ML estimates for possibly hypothetical materials:

crystalline NbAlN₂ on top of a-HfO₂ by ML-DFT-r2SCAN (remark: a learned potential made the glass; this method failed a lab check) -> Φm,eff 3.92 eV
SrSn0.25Ti0.75O3/BaTiO3 on LSAT(001) by an ML model of a dielectric-dependent hybrid with spin–orbit coupling (remark: this method failed a lab check) -> CBO (second layer − the first layer) -0.20 eV
Fm-3m RbF(100) on Cmc21 Si2N2O(100) by ML-r²SCAN+rVV10 (remark: this method failed a lab check) -> ideal work of separation 0.58 J/m^2
a-Zr₀.₈Y₀.₂O₁.₃₈N₀.₃₅/GaN gate stack by ML-r²SCAN with hybrid band edges (remark: a learned potential made the glass; this method failed a lab check) -> ΔEc (barrier for electrons) 0.93 eV
amorphous Ge50B43In7 oxide by ML-DFT-r2SCAN (remark: a learned potential made the glass) -> εs 5.36
Al₂N₄SiZn [Imma, no. 74], (101) slab, from the bulk band edges by ML-DFT-r2SCAN -> ionization potential 5.22 eV
crystalline IrPt on top of a-HfSiO₄, with 2 interfacial O atoms per nm² by ML-DFT-r2SCAN (remark: a learned potential made the glass) -> unrelaxed work of separation 0.96 J/m^2
Ga₄PtRh [P4/mmm, no. 123] by ML-DFT-r2SCAN -> predicted VBM–CBM gap 0.00 eV
Hf₄Si₇SnZr₄ [P1̄, no. 2], (100) slab by ML-DFT-r2SCAN -> electron work function 4.16 eV
Zr11TiC4N8 [C2/m] by ML-DFT-r2SCAN -> K0 254 GPa
In7Ga21B4P32 [F-43m], neutral B vacancy, B-rich by ML-r²SCAN+rVV10 -> E_f 2.68 eV
a-Ge₀.₀₈P₀.₀₄Te₀.₀₇Se₀.₈₁ by ML-r²SCAN+rVV10 (remark: a learned potential made the glass) -> gravimetric density 4.27 g/cm³
a-Si₀.₅B₀.₃₆Zr₀.₁₄O₁.₈₂ by ML-r²SCAN+rVV10 (remark: a learned potential made the glass) -> gravimetric density 2.51 g/cm³
SrAu6Ga2 [C2/m] by ML-DFT-r2SCAN -> K0 91 GPa
Sc2SiI2 [P-3m1] by ML-DFT-HSE06 -> predicted VBM–CBM gap 0.16 eV
a-TaSiYOxNy (Ta:Si:Y = 40:36:24, O:N = 70:30) by ML-DFT-r2SCAN (remark: a learned potential made the glass) -> predicted band gap (tail states included) 2.82 eV